Task: estimate the ML-r2SCAN meta-GGA result for an amorphous SiO2/HfO2 gate stack with 75% Sn–25% Mg oxide dipole layer (remark: a learned potential made the glass; this method failed a lab check; the HfO2 is largely crystalline).
Answer: ΔVT -0.097 V

Q: What does ML-r2SCAN meta-GGA give for an amorphous SiO2/HfO2 gate stack with 75% B–25% U oxide dipole layer (remark: a learned potential made the glass; this method failed a lab check; the HfO2 is largely crystalline)?
A: The ΔVT is -0.265 V.

Task: estimate the ML-r2SCAN meta-GGA result for an amorphous SiO2/HfO2 gate stack with 50% Na–50% P oxide dipole layer (remark: a learned potential made the glass; this method failed a lab check; the HfO2 is largely crystalline).
Answer: ΔVT -0.996 V

Q: What does ML-r2SCAN meta-GGA give for an amorphous SiO2/HfO2 gate stack with 75% Te–25% Y oxide dipole layer (remark: a learned potential made the glass; this method failed a lab check; the HfO2 is largely crystalline)?
A: The ΔVT is -0.692 V.

Q: What does ML-r2SCAN meta-GGA give for an amorphous SiO2/HfO2 gate stack with 75% Na–25% Ti oxide dipole layer (remark: a learned potential made the glass; this method failed a lab check; the HfO2 is largely crystalline)?
A: The ΔVT is -1.326 V.

Task: estimate the ML-r2SCAN meta-GGA result for an amorphous SiO2/HfO2 gate stack with ZrO_x dipole layer (remark: a learned potential made the glass; this method failed a lab check; the HfO2 is largely crystalline).
Answer: ΔVT -0.091 V

Q: What does ML-r2SCAN meta-GGA give for an amorphous SiO2/HfO2 gate stack with 75% Ti–25% B oxide dipole layer (remark: a learned potential made the glass; this method failed a lab check; the HfO2 is largely crystalline)?
A: The ΔVT is -0.097 V.

Task: estimate the ML-r2SCAN meta-GGA result for an amorphous SiO2/HfO2 gate stack with 75% Ta–25% Sn oxide dipole layer (remark: a learned potential made the glass; this method failed a lab check; the HfO2 is largely crystalline).
Answer: ΔVT -0.218 V

Q: What does ML-r2SCAN meta-GGA give for an amorphous SiO2/HfO2 gate stack with 75% U–25% B oxide dipole layer (remark: a learned potential made the glass; this method failed a lab check; the HfO2 is largely crystalline)?
A: The ΔVT is -0.277 V.

Q: What does ML-r2SCAN meta-GGA give for an amorphous SiO2/HfO2 gate stack with 75% Lu–25% Hg oxide dipole layer (remark: a learned potential made the glass; this method failed a lab check; the HfO2 is largely crystalline)?
A: The ΔVT is -0.539 V.

Q: What does ML-r2SCAN meta-GGA give for amorphous SiO2/HfO2 with an oxide layer of 75% Tl and 25% P (remark: a learned potential made the glass; this method failed a lab check; the HfO2 is largely crystalline)?
A: The ΔVT is -1.099 V.

Q: What does ML-r2SCAN meta-GGA give for an amorphous SiO2/HfO2 gate stack with 75% La–25% P oxide dipole layer (remark: a learned potential made the glass; this method failed a lab check; the HfO2 is largely crystalline)?
A: The ΔVT is -0.558 V.